ML-r2SCAN with spin–orbit coupling gives tetragonal K3YGe2O7 (#122) a spin-splitting coefficient α_VB of 0.0603 eV Å. ML-r2SCAN with spin–orbit coupling gives trigonal Fr2Ba2Ge2O7 (#164) a spin-splitting coefficient α_VB of 0.0000 eV Å. ML-r2SCAN with spin–orbit coupling predicts that monoclinic In2(OH)Sb (#11) has a spin-splitting coefficient α_VB of 0.0000 eV Å. ML-r2SCAN with spin–orbit coupling gives trigonal Rb4Na3AgS4O16 (#159) a spin-splitting coefficient α_VB of 0.0511 eV Å. ML-r2SCAN with spin–orbit coupling gives rhombohedral K6CdF8 (#148) a spin-splitting coefficient α_VB of 0.0000 eV Å. ML-r2SCAN with spin–orbit coupling gives monoclinic CaLuF5 (#15) a spin-splitting coefficient α_VB of 0.0000 eV Å. ML-r2SCAN with spin–orbit coupling gives cubic TaTeCl9 (#221) a spin-splitting coefficient α_VB of 0.0000 eV Å. ML-r2SCAN with spin–orbit coupling gives orthorhombic Ca5Se4S (#71) a spin-splitting coefficient α_VB of 0.0000 eV Å.